Estimates, from a fitted model

For each compound: ML-estimated forbidden gap [eV]; ML-estimated bulk modulus [GPa]
Na3Ta4Zn2N9: 2.28 140
monoclinic SbCl (C2/m): 1.45 18.5
monoclinic I2O7 (C2/c): 3.06 28.5
Al2InSb3: 1.36 54
PrEu2IO6: 2.17 117
Sr3In2(PO4)4: 4.35 77
Cu2PbS2: 1.01 53
Ba0.9Ge0.1Se: 2.68 40.9
CoReClO4: 2.67 30.5
Cd3AsO4Br: 3.14 66
monoclinic Cs4Ge0.92Si0.08P4S12 (C2/c): 2.86 13.0
RbTbTeSe: 2.44 34.3
HfZr2Cl12: 4.52 12.4
Nd1.2Pr1.8Mg0.5SiS7: 2.61 66
LiHoSe2 (R-3m): 2.78 44.1
CsInS3: 2.62 19.7
hexagonal Nd3MnGaSe7 (P63): 1.71 56
Li2HgO2: 3.30 53
CsCa2GaSnO6: 4.20 94
AgTeCN: 2.92 17.2
La2Sr6NiCu3O13: 1.67 107
K3Al4Zn2BiSe11: 2.12 24.9
Cd0.94Mg0.06Te: 1.64 41.1
LaSr3P3: 1.18 49.8